Crystal  Space group  System  Theory  Deepest defect level measured from the nearest band edge [eV]
ordered Ga0.75Al0.25P  I-42m  manganese substituting for gallium  ML-r²SCAN, against HSE06's band edges  0.59